Rough figures, taken from calculations and perturbed at random

m-zirconium dioxide, V_{O}-V_{O}
functional: approximate HSE06
(+/0) donor level above the valence band: 4.05 eV